Predictions of a model fitted to DFT for possibly hypothetical materials (not first-principles results).

When W2CrInO8 (space group P-3m1, #164) is calculated with ML-r2SCAN+U, the mh (∥ ab) is 5.4 m_e.

We ran ML-r2SCAN+rVV10 on CdCs4P2 (space group R-3m, #166) and found that its mh (∥ ab) is 1.30 m_e.

We ran ML-r2SCAN meta-GGA on AgSr2O2Br (space group R-3m, #166) and found that its mh (∥ ab) is 9.5 m_e.

We ran ML-r2SCAN meta-GGA on Sn3Ba4O10 (space group I4/mmm, #139) and found that its mh (∥ ab) is 2.76 m_e.

We ran ML-r2SCAN meta-GGA on LaRhO3 (lanthanum rhodate) (space group R3c, #161) and found that its mh (∥ ab) is 2.23 m_e.

We ran ML-r2SCAN meta-GGA on SnAgPO4 (space group I-4, #82) and found that its mh (∥ ab) is 1.90 m_e.

We ran ML-r2SCAN+U on CrRhAg2O4 (space group P-3m1, #164) and found that its mh (∥ ab) is 2.91 m_e.

We ran ML-r2SCAN meta-GGA on Ca2ZnGe2O7 (space group P-421m) and found that its mh (∥ ab) is 6.1 m_e.

When NaKFr6S4O16 (space group P-3m1, #164) is calculated with ML-r2SCAN meta-GGA, the mh (∥ ab) is 17.1 m_e.

When Ta3AsN6O24 (space group P-4m2) is calculated with ML-r2SCAN meta-GGA, the mh (∥ ab) is 11.2 m_e.

When FeNp3O9 (space group R-3, #148) is calculated with ML-r2SCAN+rVV10, the mh (∥ ab) is 9.3 m_e.

When Ga2Sc6GeS14 (space group P3, #143) is calculated with ML-r2SCAN meta-GGA, the mh (∥ ab) is 2.01 m_e.

We ran ML-r2SCAN meta-GGA on NpScZnO6 (space group P-31c, #163) and found that its mh (∥ ab) is 3.6 m_e.

We ran ML-r2SCAN+rVV10 on SnFr2Si2Se6 (space group P-3m1, #164) and found that its mh (∥ ab) is 1.35 m_e.

We ran ML-r2SCAN+rVV10 on ordered K0.8Li0.2F (space group R-3m, #166) and found that its mh (∥ ab) is 12.2 m_e.

When Tl5Se2Br (space group I4/mcm, #140) is calculated with ML-r2SCAN+rVV10, the mh (∥ ab) is 0.33 m_e.

When TaTlK2O4 (space group I-42m, #121) is calculated with ML-r2SCAN meta-GGA, the mh (∥ ab) is 1.90 m_e.

We ran ML-r2SCAN+rVV10 on ordered Rb1.5K0.5S (space group P-4m2, #115) and found that its mh (∥ ab) is 4.1 m_e.

We ran ML-r2SCAN meta-GGA on Cd3Zn28Na7P23 (space group P-4, #81) and found that its mh (∥ ab) is 0.65 m_e.

We ran ML-r2SCAN meta-GGA on TaTiLaO6 (space group P42nm, #102) and found that its mh (∥ ab) is 2.10 m_e.

When IrHfMgO6 (space group P-31c, #163) is calculated with ML-r2SCAN meta-GGA, the mh (∥ ab) is 3.8 m_e.

We ran ML-r2SCAN meta-GGA on HfNa2TeO6 (space group R-3, #148) and found that its mh (∥ ab) is 3.4 m_e.

When La2Sc2Cs2O7 (space group P-31m, #162) is calculated with ML-r2SCAN meta-GGA, the mh (∥ ab) is 2.80 m_e.

When CoAcSrO4 (space group I4mm, #107) is calculated with ML-r2SCAN+U, the mh (∥ ab) is 4.2 m_e.